- interface of CaSnO3 with PbGeO3, coherently strained to (001)-oriented CaZr0.5Ge0.5O3: an ML model of a dielectric-dependent hybrid + SOC (remark: this method failed a lab check) conduction band offset of PbGeO3 with respect to CaSnO3 -2.56 eV
- Mg2SiS4 [P4/mnc], (113) surface, from the bulk band edges: ML-r2SCAN+rVV10 ionization potential 6.63 eV
- TaRh3 on ZnTe(001): ML-DFT (r2SCAN) interfacial energy 1.08 J/m^2
- M′-fergusonite-structured YTaO4(010)–Cu(001) interface: ML-r2SCAN+rVV10 with HSE06 band edges electron barrier height 1.03 eV